formula	symmetry	case	theory	remark	result
BaPt(SO<sub>4</sub>)<sub>2</sub>	C2/m	S<sub>i</sub>	ML-DD-RSH-CAM	further charges may be stable	(0/+) donor level above the valence band 3.04 eV
Ba<sub>2</sub>Ir<sub>7</sub>	R-3m	-	ML-DFT (r2SCAN)	-	plasma energy ħω_p 2.91 eV
Zn<sub>0.625</sub>Cd<sub>0.375</sub>Te–InAs<sub>0.9375</sub>Sb<sub>0.0625</sub> heterointerface, strained to ZnTe (001)	-	-	ML-HSE06 + spin-orbit coupling	this method failed a lab check	barrier height for electrons going from Zn<sub>0.625</sub>Cd<sub>0.375</sub>Te to InAs<sub>0.9375</sub>Sb<sub>0.0625</sub> -1.34 eV
a-Si-Hf-O-N (cation ratio Si:Hf = 52:48, N/(N+O) = 0.5)	-	-	ML-r2SCAN+rVV10	a learned potential made the glass	E 152 GPa
olivine-type dicalcium germanate	-	Au<sub>Ca</sub>, at the chemical potential limit most favorable to the defect	ML-r2SCAN with HSE06 band edges	further charges may be stable	defect formation energy at mid-gap 1.94 eV
amorphous Sb46Zn37In17 oxide	-	-	ML-r2SCAN+rVV10	a learned potential made the glass	E 100 GPa
CaNbC (100) surface	F-43m	-	ML-DFT (r2SCAN)	-	workfunction 2.77 eV
Sc<sub>4</sub>SbS<sub>2</sub> (010) surface	Cmcm	-	ML-DFT (r2SCAN)	-	workfunction 3.61 eV
a-Al<sub>0.44</sub>P<sub>0.34</sub>Si<sub>0.22</sub>O<sub>x</sub>	-	-	ML-r2SCAN with HSE06's shift	a learned potential made the glass; this method failed a lab check	predicted Tauc gap 7.01 eV
ordered CuRhI<sub>0.5</sub>Br<sub>0.5</sub>	P-3m1	-	ML-r2SCAN+rVV10	-	bulk modulus B<sub>0</sub> 47.5 GPa
Na2FeMoO4	Cm	(1 1 0) surface plane, from the bulk band edges	ML-r2SCAN+U	-	valence band maximum below the vacuum level 3.33 eV
LaYV<sub>2</sub>O<sub>8</sub>	I-4m2	-	ML-DFT (r2SCAN)	without LO-TO splitting	ω<sub>max</sub>(Γ) 908 cm⁻¹
4H-SiC channel with an a-Ge<sub>0.6</sub>Sc<sub>0.4</sub>O<sub>1.8</sub> dielectric	-	-	ML-r2SCAN with hybrid band edges	a learned potential made the glass; this method failed a lab check	barrier height for electrons going from 4H-SiC to Ge<sub>0.6</sub>Sc<sub>0.4</sub>O<sub>1.8</sub> 0.35 eV
BaCaAsF	P4/nmm	-	ML-PBEsol+U	-	ε<sub>∞</sub> 5.66
pentatitanium trisilicide/β-Ga<sub>2</sub>O<sub>3</sub>(001) metal-semiconductor junction	-	-	ML-DFT (r2SCAN)	-	interfacial energy γ -1.35 J/m^2
Hf<sub>3</sub>Sc<sub>6</sub>Nb<sub>3</sub>C<sub>11</sub>N	Pm	-	ML-DFT (PBEsol)	-	resistivity ρ at 300 K 28.8 μΩ-cm
Ba(PF<sub>6</sub>)F	P-1	F<sub>i</sub>	ML-r2SCAN with HSE06 band edges	further charges may be stable	(−/0) acceptor level above the valence band 2.70 eV
MgZr<sub>5</sub>Sn<sub>3</sub>	P6<sub>3</sub>/mcm	-	ML-DFT (r2SCAN)	-	shear modulus 62 GPa
BaSrNiZn (11-20) surface	R3m	-	ML-r2SCAN+rVV10	-	surface formation energy 0.61 J/m^2
single-layer germanium selenide supported on cadmium(10-10)	-	-	ML-r2SCAN+rVV10	-	unrelaxed separation energy per unit area 0.55 J/m^2
Al8In7GaSb16	R3m	(11-26) surface	ML-r2SCAN+rVV10	-	valence band maximum below the vacuum level 4.89 eV
a-SiO<sub>2</sub>/a-HfO<sub>2</sub> (oxide layer: 50% Ag + 50% Tb)	-	-	ML-DFT (r2SCAN)	a learned potential made the glass; this method failed a lab check; the HfO2 is largely crystalline	ΔV<sub>th</sub> -0.836 V
CaAl<sub>2</sub>O<sub>4</sub> (calcium monoaluminate)	P2<sub>1</sub>/c	Ru<sub>Al</sub>, at the chemical potential limit most favorable to the defect	ML-r2SCAN with HSE06 band edges	further charges may be stable	defect formation energy at mid-gap 2.27 eV
Ga<sub>3</sub>Co<sub>2</sub>SiN (311) surface	Fd-3m	-	ML-DFT (PBEsol)	-	surface formation energy 1.44 J/m^2